Fm-3m Au(110) on P63/mmc YCuO2(11-20) was studied in ML-r²SCAN+rVV10 with HSE06 band edges (remark: this method failed a lab check), where its electron Schottky barrier equals 2.59 eV.

Within ML-DFT (r2SCAN), the Cu$_7$Bi$_4$Se$_4$ (001) surface (C2/m) is found to have an electron work function of 4.56 eV.

amorphous 59.3Ta$_2$O$_5$-37.4HfO$_2$-3.3Al$_2$O$_3$ (mol%) was studied in ML-DFT (r2SCAN) (remark: a learned potential made the glass), where its static dielectric constant ε$_0$ equals 17.7.

CsAmO4 (P21/c) was studied in ML-hybrid DFT (HSE06), where its estimated electronic band gap equals 2.43 eV.

Within ML-r²SCAN+rVV10 with HSE06 band edges, 1L GaTe supported on TaSe$_2$ (remark: this method failed a lab check) is found to have an electron Schottky barrier of 1.66 eV.

CsRbSeO$_3$ (P$\bar{3}$m1) was studied in ML-hybrid DFT (HSE06), where its clamped-ion dielectric permittivity ε(∞) equals 2.56.

Within ML-DFT (r2SCAN), Ag$_3$RhF$_6$ (Fd$\bar{3}$) is found to have a hole effective mass of 11.1 m_e.

Within ML-DFT (r2SCAN), the (102) surface of MoO3 (P21/c) (from the bulk band edges) is found to have an ionization potential of 8.52 eV.

Within ML-DFT (r2SCAN), Sc3BBi (Pm-3m) is found to have an estimated electronic band gap of 0.00 eV.

BL V$_2$GeTe$_4$ was studied in ML-r²SCAN+rVV10 (remark: this method failed a lab check), where its work of separation equals 0.321 J/m^2.

Within ML-DFT (r2SCAN), a dilute solid solution of palladium in Au (Fm$\bar{3}$m) is found to have an enthalpy of solution from the pure element of -0.25 eV.

Within ML-r²SCANh, LuSc$_{23}$Al$_8$P$_{32}$ (P$\bar{4}$2m) is found to have an estimated electronic band gap of 0.77 eV.

Tl$_2$ReF$_6$ (P$\bar{3}$m1) was studied in ML-DFT (r2SCAN) (remark: without LO-TO splitting), where its highest optical phonon frequency at Γ equals 609 1/cm.

Within ML-DFT (r2SCAN), Y2AlZn3Ge4 (P-3m1) is found to have an intrinsic resistivity at 300 K of 27.1 μΩ·cm.

LaTlN2 (P3121) was studied in ML-DFT (r2SCAN) (remark: without LO-TO splitting), where its highest optical phonon frequency at Γ equals 623 1/cm.

Within ML-r²SCAN+rVV10 with HSE06 band edges, a film of ZrTe$_3$ (001) on YF$_3$ (010) (remark: this method failed a lab check) is found to have an electron Schottky barrier of 4.50 eV.

Within ML-r²SCAN+rVV10 with HSE06 band edges, Cr (110) deposited on Sr-terminated SrSnO$_3$ (010) is found to have an electron Schottky barrier of -0.05 eV.

Within ML-r²SCAN+U, Li$_4$Nb$_3$As$_3$Sb$_2$O$_{16}$ (Cm) is found to have an estimated electronic band gap of 2.14 eV.

ordered InSb$_{0.25}$P$_{0.75}$ (P$\bar{4}$m2) was studied in ML-G0W0 with spin-orbit coupling, where its estimated electronic band gap equals 0.52 eV.

crystalline ReRu on an amorphous HfSiO$_4$ substrate was studied in ML-DFT (r2SCAN) (remark: a learned potential made the glass), where its W$_{sep}$ (unrelaxed) equals 1.11 J/m^2.

Within ML-r²SCAN with HSE06's shift, amorphous 54.5Al$_2$O$_3$-34.7HfO$_2$-10.7Y$_2$O$_3$ (mol%) (remark: a learned potential made the glass; this method failed a lab check) is found to have an estimated Tauc-plot optical bandgap of 5.89 eV.

Ti$_3$In$_2$C$_2$ (P$\bar{3}$m1) was studied in ML-DFT (r2SCAN), where its estimated electronic band gap equals 0.00 eV.

Within ML-DFT (r2SCAN), Cd on an amorphous ZrO$_2$ substrate, interfacial oxygen 7 nm⁻² (remark: a learned potential made the glass; this method failed a lab check) is found to have an effective work function (EWF) of 4.90 eV.

bilayer LuTeBr was studied in ML-r²SCAN+rVV10 (remark: this method failed a lab check), where its work of separation equals 0.225 J/m^2.